Surrogate-model predictions

compound & space group & system & theory & remark & result \\
\hline
theta-Al$_2$O$_3$ & - & P atom occupying an O lattice site adjacent to a Ga atom occupying an Al lattice site & ML-HSE06 & shallow levels aren't counted & charge-state transition level (+1/+3) under the CBM 5.2 eV \\
polar orthorhombic HfO$_2$ & Pca2$_1$ & Nb atom occupying a Hf lattice site adjacent to a La atom occupying a Hf lattice site & surrogate HSE06 & - & association energy (positive means attraction) for (La$_{Hf}$-Nb$_{Hf}$)′ from La$_{Hf}$′ + Nb$_{Hf}^{×}$ 0.17 eV \\
zircon (ZrSiO$_4$) & - & interstitial Cr adjacent to a C atom occupying a Si lattice site & surrogate HSE06 & shallow levels aren't counted & charge-state transition level (-2/-1) referenced to the VBM 5.61 eV \\
monoclinic ZrO2 & P21/c & Na on Zr's site next to interstitial C & ML-HSE06 & - & association energy (positive means attraction) for (Na$_{Zr}$-C$_{i}$)′′ from Na$_{Zr}$′′′ + C$_{i}^{•}$ 1.52 eV \\
zincblende ZnTe & F$\bar{4}$3m & diffusion of Zn-site Sb via Zn vacancies, charge state -1 & surrogate HSE06 & - & migration barrier 1.47 eV \\
3C-SiC & - & interstitial Cl adjacent to an Ag atom occupying a Si lattice site & estimated HSE06 & - & association energy (positive means attraction) for (Ag$_{Si}$-Cl$_{i}$)$^{•}$ from Ag$_{Si}^{×}$ + Cl$_{i}^{•}$ 0.93 eV \\
zincblende AlAs & F$\bar{4}$3m & Al monovacancy adjacent to a B atom occupying an Al lattice site & ML-predicted HSE06 & - & association energy (positive means attraction) for (B$_{Al}$-V$_{Al}$)′ from B$_{Al}^{×}$ + V$_{Al}$′ 0.14 eV \\
zincblende GaAs & - & Na atom occupying a Ga lattice site adjacent to a Cl atom occupying an As lattice site & ML-estimated HSE06 & - & association energy (positive means attraction) for Fermi level in the middle of the gap 2.08 eV \\
hexagonal BN & P6$_3$/mmc & Ru hopping between interstitial positions, charge state +2 & estimated r²SCAN & - & migration barrier 0.71 eV \\
rocksalt MgO & - & P atom occupying an O lattice site adjacent to a C atom occupying a Mg lattice site & surrogate HSE06 & shallow levels aren't counted & charge-state transition level (+3/+5) referenced to the VBM 1.08 eV \\
2H-AlN & - & W atom occupying an Al lattice site adjacent to a Ca atom occupying an Al lattice site & estimated HSE06 & - & association energy (positive means attraction) for (Ca$_{Al}$-W$_{Al}$)$^{×}$ from Ca$_{Al}$′ + W$_{Al}^{•}$ 0.68 eV \\
anatase TiO$_2$ & I4$_1$/amd & H hopping between interstitial positions, charge state -1 & surrogate r²SCAN & - & migration barrier 0.74 eV \\
InGaZnO4 & P2/m & Mg on Ga's site next to P on O's site, an ordered alloy & ML-estimated HSE06 & shallow levels aren't counted & charge-state transition level (0/+2) referenced to the VBM 2 eV \\
HfZrO4 & Pc & Sc on Hf's site next to W on Hf's site, an ordered alloy & ML-HSE06 & shallow levels aren't counted & charge-state transition level (0/+1) under the CBM 2.33 eV \\
wurtzite GaN & P6$_3$mc & Br hopping between interstitial positions, charge state +3 & ML-estimated r²SCAN & - & migration barrier 1.44 eV \\
beta-Si$_3$N$_4$ & - & interstitial Na adjacent to a C atom occupying a Si lattice site & surrogate HSE06 & shallow levels aren't counted & charge-state transition level (0/+1) referenced to the VBM 3.05 eV \\
diamond cubic Si & Fd$\bar{3}$m & interstitial Na adjacent to a substitutional Te atom & ML-estimated HSE06 & - & association energy (positive means attraction) for neutral defects 0.41 eV \\
bixbyite In$_2$O$_3$ & - & Cu atom occupying an In lattice site adjacent to a Cl atom occupying an O lattice site & ML-predicted HSE06 & shallow levels aren't counted & charge-state transition level (0/+1) referenced to the VBM 0.79 eV \\
diamond-cubic Ge & Fd-3m & Bi on Ge's site next to Re on Ge's site & ML-HSE06 & - & association energy (positive means attraction) for Fermi level at the valence band maximum -0.27 eV \\
CoSi2 & Fm-3m & Au migration by the vacancy mechanism, fluorite-type, on Si's site, paired with a vacancy of Si & ML-estimated r²SCAN & - & migration barrier 1.77 eV \\
cubic Sc2O3 & Ia-3 & Ga on O's site next to interstitial Ni & surrogate HSE06 & - & association energy (positive means attraction) for neutral defects 1.54 eV \\
α-quartz SiO2 & P3221 & Li on Si's site next to interstitial Li & ML-predicted HSE06 & shallow levels aren't counted & charge-state transition level (-2/-1) referenced to the VBM 3.83 eV \\
wurtzite ZnO & P63mc & As on O's site next to interstitial Fe & surrogate HSE06 & - & association energy (positive means attraction) for neutral defects 1.88 eV \\
zincblende SiGe & F$\bar{4}$3m & interstitial Na adjacent to a Mg atom occupying a Si lattice site, an ordered alloy & ML-HSE06 & - & association energy (positive means attraction) for (Mg$_{Si}$-Na$_{i}$)′ from Mg$_{Si}$′′ + Na$_{i}^{•}$ 0.87 eV \\
molybdenite (MoS$_2$) & P6$_3$/mmc & Ge atom occupying a Mo lattice site adjacent to a Cl atom occupying a S lattice site & estimated HSE06 & - & association energy (positive means attraction) for (Cl$_{S}$-Ge$_{Mo}$)$^{×}$ from Cl$_{S}^{•}$ + Ge$_{Mo}$′ 0.85 eV \\
CuAu-type InGaAs$_2$ & - & interstitial vanadium adjacent to a C atom occupying an In lattice site, an ordered alloy & ML-predicted HSE06 & - & association energy (positive means attraction) for (C$_{In}$-vanadium$_{i}$)$^{×}$ from C$_{In}^{•}$ + vanadium$_{i}^{•}$ + 2 e⁻ 0.69 eV \\
wurtzite BeO & P63mc & Br on O's site next to Zn on Be's site & ML-HSE06 & - & association energy (positive means attraction) for (Br$_{O}$-Zn$_{Be}$)$^{••}$ from Br$_{O}^{•}$ + Zn$_{Be}^{•}$ -0.25 eV \\
diamond (C) & - & interstitial vanadium adjacent to interstitial Ni & ML-estimated HSE06 & - & association energy (positive means attraction) for (Ni$_{i}$-vanadium$_{i}$)$^{••}$ from Ni$_{i}^{•}$ + vanadium$_{i}^{•}$ 0.71 eV \\
zinc-blende CdTe & F-43m & Cu on Cd's site next to N on Te's site & surrogate HSE06 & - & association energy (positive means attraction) for (Cu$_{Cd}$-N$_{Te}$)′′ from Cu$_{Cd}$′ + N$_{Te}$′ -0.48 eV \\
cuprite (Cu$_2$O) & - & C atom occupying an O lattice site adjacent to a C atom occupying an O lattice site & ML-estimated HSE06 & shallow levels aren't counted & charge-state transition level (0/+1) referenced to the VBM 0.19 eV \\